Machine-learning estimates, not calculations

formula; functional; remark; work of separation [J/m²]
Pt (110) [Fm-3m]/Ta2Si (211) [I4/mcm] stack; ML-predicted r2SCAN+rVV10; -; 5.29
ScB2 (0001) [P6/mmm]/TbHg (111) [Pm-3m] stack; ML-predicted r2SCAN+rVV10; -; 3.99
SrMoO4 (112)–Ni (111) interface; ML-predicted r2SCAN+rVV10; this method failed a lab check: a work of adhesion's change between two substrates; 0.88
SrO-terminated SrTiO3 (001)–Bi (0001) interface; ML-predicted r2SCAN+rVV10; this method failed a lab check: a work of adhesion's change between two substrates; 0.37
P-6m2 NbN(10-11) on I4/m Zr5Te4(110); ML-predicted r2SCAN+rVV10; -; 2.35
V3Ge (100) [Pm-3n]/NbTe4 (100) [P4/mcc] stack; ML-predicted r2SCAN+rVV10; -; 2.29
HfO2 (010) [Pbca]/Ca3VN3 (100) [Cmcm] stack; ML-predicted r2SCAN+rVV10; -; 1.34
Al-terminated V2AlC (0001)–Ir (001) interface; ML-predicted r2SCAN+rVV10; this method has passed no lab check, and failed one on pairs that react; 5.46
SrAg5 (0001) [P6/mmm]/Hf3Si2 (110) [P4/mbm] stack; ML-predicted r2SCAN+rVV10; -; 2.84
VSi-terminated V3Si (001)–AgMg (110) interface; ML-predicted r2SCAN+rVV10; this method has passed no lab check, and failed one on pairs that react; 2.58
P-6m2 GaSe(0001) on Fd-3m C(111); ML-predicted r2SCAN+rVV10; -; 0.96
AlN (10-10) [P6_3mc]/HfO2 (110) [Pca2_1] stack; ML-predicted r2SCAN+rVV10; -; 2.92
Mo2N (101)–Ni (111) interface; ML-predicted r2SCAN+rVV10; this method has passed no lab check, and failed one on pairs that react; 3.68
VSi2 (11−21)–Pd (001) interface; ML-predicted r2SCAN+rVV10; this method has passed no lab check, and failed one on pairs that react; 4.34
MgSb2O6 (001) [P4_2/mnm]/AlTaO4 (010) [Pbcn] stack; ML-predicted r2SCAN+rVV10; -; 3.27
Cr3Si (100) [Pm-3n]/Re (10-10) [P6_3/mmc] stack; ML-predicted r2SCAN+rVV10; -; 5.83
Cu6Sn5 (110) [C2/c]/YCu5 (10-10) [P6/mmm] stack; ML-predicted r2SCAN+rVV10; -; 2.71
Pb2O3 (10-2) [P2_1/c]/PbZrO3 (011) [Pbam] stack; ML-predicted r2SCAN+rVV10; -; 1.03
Mo3Ga (110) [Pm-3n]/Bi12GeO20 (110) [I23] stack; ML-predicted r2SCAN+rVV10; this method failed a lab check: work of separation; 2.68
Ti2AlC (0001) [P6_3/mmc]/V3Sn (111) [Pm-3n] stack; ML-predicted r2SCAN+rVV10; -; 4.04
ScPt (111) [Pm-3m]/Ge2As2Te5 (0001) [P-3m1] stack; ML-predicted r2SCAN+rVV10; this method failed a lab check: work of separation; 1.89
CuBSe2 (101) [I-42d]/TlCl (110) [Pm-3m] stack; ML-predicted r2SCAN+rVV10; -; 0.56
ThP (100) [Fm-3m]/NbN (10-10) [P-6m2] stack; ML-predicted r2SCAN+rVV10; -; 1.88
V3S (110) [I-42m]/TiO2 (110) [P4_2/mnm] stack; ML-predicted r2SCAN+rVV10; this method failed a lab check: work of separation; 1.94
LaCd (100) [Pm-3m]/MgO (100) [Fm-3m] stack; ML-predicted r2SCAN+rVV10; this method failed a lab check: work of separation; 0.51
Pm-3m YMg(110) on Fddd Sc2S3(001); ML-predicted r2SCAN+rVV10; this method failed a lab check: work of separation; 1.72
CaAg (010) [Cmcm]/SrMg2Sb2 (10-11) [P-3m1] stack; ML-predicted r2SCAN+rVV10; this method failed a lab check: work of separation; 0.92
W2C (111)–Y (0001) interface; ML-predicted r2SCAN+rVV10; this method has passed no lab check, and failed one on pairs that react; 3.42
GaN (110) [F-43m]/CoSb3 (110) [Im-3] stack; ML-predicted r2SCAN+rVV10; -; 1.37
HoHg (110) [Pm-3m]/Sb2Te (0001) [P-3m1] stack; ML-predicted r2SCAN+rVV10; -; 1.5
Mo3B2 (100) [P4/mbm]/HfSiO4 (100) [I4_1/amd] stack; ML-predicted r2SCAN+rVV10; this method failed a lab check: work of separation; 1.89
GdScO3 (110) [Pnma]/ScAl3N4 (010) [Cm] [wurtzite (11-20)] stack; ML-predicted r2SCAN+rVV10; -; 2.48